Rough figures, taken from calculations and perturbed at random.

The approximate r2SCAN data give the E_bind (energy cost of separating the pair) for Si_C^{0} + V_C^{0} -> (Si_C–V_C)^{0} for the (Si_C + V_C) complex in diamond (C) as about 4.4 eV.
With exchange and correlation described by approximate r2SCAN, the unrelaxed interfacial separation energy per unit area for the amorphous ZrO2/crystalline V3ZrC4 interface (remark: a learned potential made the glass) is 1.66 J/m2.
Our approximate r2SCAN estimate of the metastable trap level E_t − E_v (+/0) for the (N_O + H_i) complex in C-type Sc2O3 is about 0.12 eV.
The approximate r2SCAN result for the segregation energy E_seg from the GaN interior of the In0.25Ga0.75N/GaN(0001) heterojunction with an interfacial H interstitial (areal density 0.95 × 10¹⁴ cm⁻²) is -0.62 eV.
Within approximate r²SCAN+rVV10 with HSE06 band edges, the φ_Bn for SrGa4O7(110) (C2/c) covered by ScPt3(100) (Pm-3m) (remark: this method failed a lab check: a barrier's change between two metals on one substrate) comes to about 1.12 eV.
Here the E_v(AlAs0.375Sb0.625) - E_v(Al0.1875Ga0.8125As0.75Sb0.25) for the AlSb0.625As0.375/Al0.1875Ga0.8125As0.75Sb0.25 heterojunction (substrate: InP(001)) is given by approximate HSE06+SOC as -0.21 eV.
We consider Sc2O2S(0001) (P63/mmc) on top of Na2PtO2(011) (Immm), for which the approximate r²SCAN+rVV10 with HSE06 band edges E_v(Sc2O2S) - E_v(Na2PtO2) is -0.96 eV.
The value we adopt for the approximate HSE06 E_bind (energy cost of separating the pair) for neutral defects of B on Ga's site next to a vacancy of N in wurtzite GaN (P63mc) is about 1.2 eV.
This section concerns the (P_Si + H_i) complex in zircon-type HfSiO4, whose metastable trap depth E_c − E_t (-/2-) in approximate HSE06 is 2.04 eV.
